| Formula | Theory | Remark | Schottky barrier to the conduction band [eV] |
|---|---|---|---|
| Im-3m Nb(111) on Pnma Sr2Sn(101) | ML-r2SCAN+rVV10 with HSE06 band edges | this method failed a lab check | 0.16 |
| I-4 Ni3P(110) on I-42d MgSiAs2(101) | ML-r2SCAN+rVV10 with HSE06 band edges | this method failed a lab check | 1.03 |